Formula, Space group, Method, Volume-normalised absorption cross-section of a small spherical particle in water over 400–700 nm [μm²/μm³]
LaPdAlSe, P4/nmm, ML-r2SCAN meta-GGA, 22.9
BaGePd₂, #166, ML-r2SCAN meta-GGA, 29.3
RuPdGe, #216, ML-r2SCAN meta-GGA, 19.1
PdCu2Fe4, I4/mmm, ML-r2SCAN meta-GGA, 16.8